{"formula": "β-Al0.5Ga1.5O3/β-Al0.5In0.5GaO3 on β-Al0.75In0.25GaO3(010)", "xc": "an ML model of a dielectric-dependent hybrid + spin-orbit coupling", "remark": "this method failed a lab check", "valence band step from the second layer to the first layer [eV]": -0.15}